ML estimates for known or invented materials (not simulated directly):

ML-DFT-r2SCAN run on a-Ta22.6Sc6.3Mg2.5O68.6 (remark: a learned potential made the glass) finished: predicted gap with tail states = 3.69 eV
ML-DFT-HSE06 run on a-Si20.9Y10.4Ta4.7O53.8N10.2 (remark: a learned potential made the glass) finished: predicted gap with tail states = 4.36 eV
ML-DFT-r2SCAN run on amorphous Si55Y45 oxide (remark: a learned potential made the glass) finished: predicted gap with tail states = 4.67 eV
ML-DFT-r2SCAN run on a-Y14.4Al12.5Si11O62.2 (remark: a learned potential made the glass) finished: predicted gap with tail states = 4.50 eV
ML-DFT-r2SCAN run on a-Si25.5Ca13.1O55.8N5.5 (remark: a learned potential made the glass) finished: predicted gap with tail states = 3.85 eV
ML-DFT-r2SCAN run on amorphous Si85Sc8Ti7 oxynitride with 9% N (remark: a learned potential made the glass) finished: predicted gap with tail states = 2.83 eV
ML-DFT-HSE06 run on amorphous Sb81Sc19 oxide (remark: a learned potential made the glass) finished: predicted gap with tail states = 3.66 eV
ML-r²SCAN+D3 run on amorphous germanium-silicon-selenium (24 at.% Ge, 19 at.% Si and 57 at.% Se) (remark: a learned potential made the glass) finished: predicted gap without tail states = 1.85 eV